Estimated by a model fitted to DFT

## Hf3Ge2(111)/BaMoO3(100) stack
ML-r2SCAN+rVV10 results
work of separation W_sep: 2.85 J m⁻²

## Zr2Ni(110)/hexagonal GaN(10-10) stack
ML-r2SCAN+rVV10 results
remark: this method failed a lab check: work of separation
work of separation W_sep: 3.14 J m⁻²

## Cu3Al(100)/Ni2B(101) stack
ML-r2SCAN+rVV10 results
work of separation W_sep: 3.62 J m⁻²

## Ni2B(101)/WS2(0001) stack
ML-r2SCAN+rVV10 results
remark: this method failed a lab check: work of separation
work of separation W_sep: 1.03 J m⁻²

## V(100)/VNi3(112) stack
ML-r2SCAN+rVV10 results
work of separation W_sep: 4.53 J m⁻²

## PtTe(0001)/LaYO3(110) stack
ML-r2SCAN+rVV10 results
remark: this method failed a lab check: work of separation
work of separation W_sep: 0.5 J m⁻²

## LaBi(100)/HoS(100) stack
ML-r2SCAN+rVV10 results
work of separation W_sep: 0.88 J m⁻²

## Ta2N(11-2-1)/Co2MnSn(110) stack
ML-r2SCAN+rVV10 results
work of separation W_sep: 3.83 J m⁻²

## VB(111)/TiSb2(101) stack
ML-r2SCAN+rVV10 results
work of separation W_sep: 2.57 J m⁻²

## As(0001)/CuSe2(010) stack
ML-r2SCAN+rVV10 results
work of separation W_sep: 0.34 J m⁻²

## P-3m1 AgScSe2(0001) on Fm-3m Cs2TeBr6(111)
ML-r2SCAN+rVV10 results
work of separation W_sep: 0.62 J m⁻²

## Na(110)/Si-terminated caesium chloride-structured RuSi(111) interface
ML-r2SCAN+rVV10 results
remark: this method has passed no lab check, and failed one on pairs that react
work of separation W_sep: 1.64 J m⁻²

## HfN(100)/Li2AgSb(100) stack
ML-r2SCAN+rVV10 results
remark: this method failed a lab check: work of separation
work of separation W_sep: 1.55 J m⁻²

## TaGe2(10-10)/InSb(100) stack
ML-r2SCAN+rVV10 results
remark: this method failed a lab check: work of separation
work of separation W_sep: 1.59 J m⁻²

## TiB2(0001)/Al4C3(0001) stack
ML-r2SCAN+rVV10 results
remark: this method failed a lab check: work of separation
work of separation W_sep: 2.71 J m⁻²

## RbLaO2(0001)/Nb2O5(001) stack
ML-r2SCAN+rVV10 results
work of separation W_sep: 0.34 J m⁻²